{"compound": "LiAl4BO8", "space_group": "F-43m, no. 216", "method": "ML-DFT (r2SCAN)", "effective mass of electrons [m_0]": 0.48}
{"compound": "Ca2LaTaO6", "space_group": "C2/m", "method": "ML-DFT (r2SCAN)", "remark": "without LO-TO splitting", "top zone-centre optical mode [cm-1]": 775}
{"compound": "Zn8Ti7SnN16", "space_group": "P1, no. 1", "method": "ML-DFT (r2SCAN)", "mh* [m_0]": 2.26}
{"compound": "Al2SiO2N2", "space_group": "P4122", "method": "ML-DFT (r2SCAN)", "mh* [m_0]": 1.37}
{"compound": "Ba2GaNbO6", "space_group": "Fm-3m, no. 225", "system": "chromium-for-gallium substitution (Cr_Ga)", "method": "ML-r2SCAN with HSE06 band edges", "remark": "further charges may be stable", "(+1/0) donor level above the valence band [eV]": 1.83}
{"compound": "TiSm", "space_group": "P4/nmm", "method": "ML-r2SCAN, quasi-harmonic to first order", "αV/3 at 300 K (r2SCAN) [ppm/°C]": 9.8}
{"compound": "amorphous Si34Mg26Y24Ti16 oxide", "method": "ML-DFT (r2SCAN)", "remark": "a learned potential made the glass", "ΔE_form [eV per atom]": -3.20}
{"compound": "Al2O2Se", "space_group": "C2/c", "system": "interstitial Cu, in the growth that favours it most", "method": "ML-r2SCAN+rVV10 with HSE06 band edges", "remark": "further charges may be stable", "defect formation enthalpy with the Fermi energy at midgap [eV]": 1.61}